According to ML-r2SCAN+rVV10 with HSE06 band edges, ZrGe2(010) [Cmcm] deposited on LiAlSi(110) [F-43m] (remark: this method failed a lab check) has a barrier height ΦBn of 0.2 eV. At the ML-r2SCAN+rVV10 with HSE06 band edges level, MnIr(112) [P4/mmm] deposited on Pd3P2S8(0001) [P-3m1] (remark: this method failed a lab check) shows a barrier height ΦBn of 1.0 eV. According to ML-r2SCAN+rVV10 with HSE06 band edges, YAg(111) [Pm-3m] deposited on LiF(100) [Fm-3m] (remark: this method failed a lab check) has a barrier height ΦBn of 4.0 eV. At the ML-r2SCAN+rVV10 with HSE06 band edges level, Ta2C(0001) [P-3m1] deposited on Y2Si2O7(110) [C2/m] (remark: this method failed a lab check) shows a barrier height ΦBn of 1.6 eV. According to ML-r2SCAN+rVV10 with HSE06 band edges, Pm-3m NdZn(111) on Fm-3m CaO(100), fit 2 (remark: this method failed a lab check; 4f levels left out) has a barrier height ΦBn of 1.5 eV. At the ML-r2SCAN+rVV10 with HSE06 band edges level, TiTe2(0001) [P-3m1] deposited on AlGaAs2(100) [P-4m2] [zincblende (110)] (remark: this method failed a lab check) shows a barrier height ΦBn of 1.2 eV. According to ML-r2SCAN+rVV10 with HSE06 band edges, Fe(111) [Im-3m] deposited on BaSnF6(11-20) [R-3] (remark: this method failed a lab check) has a barrier height ΦBn of 0.8 eV. According to ML-r2SCAN+rVV10 with HSE06 band edges, Rh(100) [Fm-3m] deposited on ZnSe(110) [F-43m] (remark: this method failed a lab check) has a barrier height ΦBn of 0.7 eV. According to ML-r2SCAN+rVV10 with HSE06 band edges, TaB(111) [Cmcm] deposited on GaSb(110) [F-43m] (remark: this method failed a lab check) has a barrier height ΦBn of 0.3 eV. According to ML-r2SCAN+rVV10 with HSE06 band edges, Pnma Ni2Si(100) on Pnma Sr3GeO(100) (remark: this method failed a lab check) has a barrier height ΦBn of 0.8 eV. At the ML-r2SCAN+rVV10 with HSE06 band edges level, Pt(110) [Fm-3m] deposited on K3Sb(0001) [P6_3/mmc], fit 2 (remark: this method failed a lab check) shows a barrier height ΦBn of -0.2 eV. According to ML-r2SCAN+rVV10 with HSE06 band edges, P63/mmc Ti(10-10) on Pm-3m SrTiO3(110) (remark: this method failed a lab check) has a barrier height ΦBn of 0.1 eV. According to ML-r2SCAN+rVV10 with HSE06 band edges, CuS(0001) [P6_3/mmc] deposited on ZrS2(0001) [P-3m1] (remark: this method failed a lab check) has a barrier height ΦBn of 0.2 eV. At the ML-r2SCAN+rVV10 with HSE06 band edges level, Ni3P(100) [I-4] deposited on YAlO3(100) [Pnma] (remark: this method failed a lab check) shows a barrier height ΦBn of 3.4 eV. According to ML-r2SCAN+rVV10 with HSE06 band edges, TiN(100) [Fm-3m] deposited on ZrO2(100) [P4_2/nmc] (remark: this method failed a lab check) has a barrier height ΦBn of 1.3 eV. According to ML-r2SCAN+rVV10 with HSE06 band edges, Hf(10-10) [P6_3/mmc] deposited on Ge(100) [Fd-3m] (remark: this method failed a lab check) has a barrier height ΦBn of 0.5 eV. According to ML-r2SCAN+rVV10 with HSE06 band edges, Pm-3m RuAl(110) on I4/m XeIF7(001) (remark: this method failed a lab check) has a barrier height ΦBn of 1.3 eV. At the ML-r2SCAN+rVV10 with HSE06 band edges level, Ta2Si(211) [I4/mcm] deposited on AlGaAs2(001) [P-4m2] [zincblende (100)] (remark: this method failed a lab check) shows a barrier height ΦBn of 1.0 eV. According to ML-r2SCAN+rVV10 with HSE06 band edges, P-6m2 ZrTe(11-20) on Ia-3 In2O3(100) (remark: this method failed a lab check) has a barrier height ΦBn of -0.5 eV. According to ML-r2SCAN+rVV10 with HSE06 band edges, Ni3S2(10-11) [R32] deposited on BP(110) [F-43m] (remark: this method failed a lab check) has a barrier height ΦBn of 1.2 eV. At the ML-r2SCAN+rVV10 with HSE06 band edges level, YSb(100) [Fm-3m] deposited on HfO2(210) [Pca2_1] (remark: this method failed a lab check) shows a barrier height ΦBn of 1.8 eV. At the ML-r2SCAN+rVV10 with HSE06 band edges level, NbP(001) [I4_1md] deposited on Zn3P2(001) [P4_2/nmc] (remark: this method failed a lab check) shows a barrier height ΦBn of 0.9 eV. According to ML-r2SCAN+rVV10 with HSE06 band edges, I4/mcm W2B(001) on P-3m1 Pd3P2S8(0001) (remark: this method failed a lab check) has a barrier height ΦBn of 1.1 eV. At the ML-r2SCAN+rVV10 with HSE06 band edges level, NdHg(100) [Pm-3m] deposited on AlAsO4(0001) [P3_121] (remark: this method failed a lab check; 4f levels left out) shows a barrier height ΦBn of 0.6 eV.